AcMoO₄Cl (No. 12) by ML-r²SCAN shifted to the HSE06 gap -> zero-frequency electronic refractive index 1.87